Within ML-r2SCAN, Pb4Nb intermetallic in P213 is found to have a Debye temperature of 140 K.
SrIrPt intermetallic in Imma was studied in ML-r2SCAN, where its Debye temperature equals 275 K.
CaLa9Sn13Ir2 in P4/mmm was studied in ML-r2SCAN, where its Debye temperature equals 220 K.
Within ML-r2SCAN, La6S3Se2 in R-3m is found to have a Debye temperature of 257 K.